Predictions of a model fitted to DFT for known or invented materials

## amorphous indium barium silicon zirconium oxynitride (In0.51Ba0.22Si0.2Zr0.07O0.963N0.375)
ML-r²SCAN results
remark: a learned potential made the glass
static dielectric constant: 16.0